| compound | symmetry | case | functional | result |
|---|---|---|---|---|
| InAlMoO₆ | Pbcn | T = 300 K | ML-r2SCAN meta-GGA | lattice thermal conductivity κ_l in the absence of isotopic disorder 6.3 W/(m K) |
| LaBeGeH | P3m1 | - | ML-r2SCAN+rVV10 | directionally averaged lattice thermal conductivity κ_l at 300 K for a monoisotopic composition (Peierls–Boltzmann equation, r2SCAN) 17.1 W/(m K) |
| LaAsO₄ | P6₂22 | T = 300 K | ML-r2SCAN meta-GGA | lattice thermal conductivity κ_l in the absence of isotopic disorder 4.2 W/(m K) |
| Ag4CuF6 | P4/mnc | at 300 K | ML-r2SCAN meta-GGA | lattice thermal conductivity κ_l in the absence of isotopic disorder 0.89 W/(m K) |
| MgSc₂S₄ | Cmc2₁ | - | ML-r2SCAN+rVV10 | directionally averaged lattice thermal conductivity κ_l at 300 K for a monoisotopic composition (Peierls–Boltzmann equation, r2SCAN) 5.0 W/(m K) |
| BaYCuSe3 | P1 | - | ML-r2SCAN meta-GGA | directionally averaged lattice thermal conductivity κ_l at 300 K for a monoisotopic composition (Peierls–Boltzmann equation, r2SCAN) 1.55 W/(m K) |
| Sr6Y2Fe4O15 | C2 | - | ML-r2SCAN meta-GGA | directionally averaged lattice thermal conductivity κ_l at 300 K for a monoisotopic composition (Peierls–Boltzmann equation, r2SCAN) 1.60 W/(m K) |
| CrZr₃F₁₅ | R-3c | T = 300 K | ML-r2SCAN+U | lattice thermal conductivity κ_l in the absence of isotopic disorder 2.80 W/(m K) |
| Rb2YGaSi4O12 | C222 | at 300 K | ML-r2SCAN+U | lattice thermal conductivity κ_l in the absence of isotopic disorder 1.78 W/(m K) |
| Sc2PdS4 | P-1 | at 300 K | ML-r2SCAN meta-GGA | lattice thermal conductivity κ_l in the absence of isotopic disorder 5.1 W/(m K) |
| BaTi₅As₁₈O₄₄ | R-3 | T = 300 K | ML-r2SCAN meta-GGA | lattice thermal conductivity κ_l in the absence of isotopic disorder 1.62 W/(m K) |
| KNiH₃₈C₂₃N₉O₈ | P-1 | T = 300 K | ML-r2SCAN meta-GGA | lattice thermal conductivity κ_l in the absence of isotopic disorder 1.36 W/(m K) |
| ordered GaTiTa₀.₅Nb₀.₅O₆ | Cmm2 | T = 300 K | ML-r2SCAN meta-GGA | lattice thermal conductivity κ_l in the absence of isotopic disorder 4.9 W/(m K) |
| NaCoO₂ | Pna2₁ | T = 300 K | ML-r2SCAN meta-GGA | lattice thermal conductivity κ_l in the absence of isotopic disorder 7.5 W/(m K) |
| H₂Si₂O₃ | P321 | temperature: 300 | ML-r2SCAN meta-GGA | directionally averaged lattice thermal conductivity κ_l at 300 K for a monoisotopic composition (Peierls–Boltzmann equation, r2SCAN) 3.7 W/(m K) |
| MgHgS2 | Cmcm | temperature: 300 | ML-r2SCAN+rVV10 | directionally averaged lattice thermal conductivity κ_l at 300 K for a monoisotopic composition (Peierls–Boltzmann equation, r2SCAN) 1.73 W/(m K) |
| Al₂Cd₂Te₂AsP | R3m | temperature: 300 | ML-r2SCAN+rVV10 | directionally averaged lattice thermal conductivity κ_l at 300 K for a monoisotopic composition (Peierls–Boltzmann equation, r2SCAN) 7.8 W/(m K) |
| Na₆Rb₂HfSnO₈ | Pc | - | ML-r2SCAN meta-GGA | directionally averaged lattice thermal conductivity κ_l at 300 K for a monoisotopic composition (Peierls–Boltzmann equation, r2SCAN) 1.41 W/(m K) |
| ordered InS₀.₅Se₀.₅ | P-6m2 | - | ML-r2SCAN+rVV10 | directionally averaged lattice thermal conductivity κ_l at 300 K for a monoisotopic composition (Peierls–Boltzmann equation, r2SCAN) 9.4 W/(m K) |
| HfSn₃O₈ | P2 | T = 300 K | ML-r2SCAN meta-GGA | lattice thermal conductivity κ_l in the absence of isotopic disorder 18.0 W/(m K) |
| Ba₂CdTe₃ | Pnma | - | ML-r2SCAN meta-GGA | directionally averaged lattice thermal conductivity κ_l at 300 K for a monoisotopic composition (Peierls–Boltzmann equation, r2SCAN) 0.95 W/(m K) |
| ordered Cd₀.₈Zn₀.₂Te | I-4 | temperature: 300 | ML-r2SCAN meta-GGA | directionally averaged lattice thermal conductivity κ_l at 300 K for a monoisotopic composition (Peierls–Boltzmann equation, r2SCAN) 4.6 W/(m K) |
| GaOCl | Pca21 | at 300 K | ML-r2SCAN meta-GGA | lattice thermal conductivity κ_l in the absence of isotopic disorder 3.3 W/(m K) |
| MgAl₂SiN₄ | Pmn2₁ | temperature: 300 | ML-r2SCAN meta-GGA | directionally averaged lattice thermal conductivity κ_l at 300 K for a monoisotopic composition (Peierls–Boltzmann equation, r2SCAN) 109 W/(m K) |
| BaMnCr₄Se₈ | F-43m | T = 300 K | ML-r2SCAN meta-GGA | lattice thermal conductivity κ_l in the absence of isotopic disorder 3.8 W/(m K) |
| Rb12Sr2PuSn3Br24 | Imm2 | - | ML-r2SCAN+rVV10 | directionally averaged lattice thermal conductivity κ_l at 300 K for a monoisotopic composition (Peierls–Boltzmann equation, r2SCAN) 0.313 W/(m K) |
| Ti2CoCuSn2 | I-42d | temperature: 300 | ML-r2SCAN meta-GGA | directionally averaged lattice thermal conductivity κ_l at 300 K for a monoisotopic composition (Peierls–Boltzmann equation, r2SCAN) 11.9 W/(m K) |
| Lu2S2(CS3) | Cmcm | at 300 K | ML-r2SCAN meta-GGA | lattice thermal conductivity κ_l in the absence of isotopic disorder 2.02 W/(m K) |
| KNdGeS₄ | P2₁ | temperature: 300 | ML-r2SCAN+rVV10 | directionally averaged lattice thermal conductivity κ_l at 300 K for a monoisotopic composition (Peierls–Boltzmann equation, r2SCAN) 0.93 W/(m K) |
| CaAs₂O₆ | P-31m | T = 300 K | ML-r2SCAN meta-GGA | lattice thermal conductivity κ_l in the absence of isotopic disorder 17.3 W/(m K) |
| NaSbO₃ | Pna2₁ | T = 300 K | ML-r2SCAN meta-GGA | lattice thermal conductivity κ_l in the absence of isotopic disorder 4.6 W/(m K) |
| Ba₂SrIn₂As₄ | C2/m | T = 300 K | ML-r2SCAN+rVV10 | lattice thermal conductivity κ_l in the absence of isotopic disorder 1.60 W/(m K) |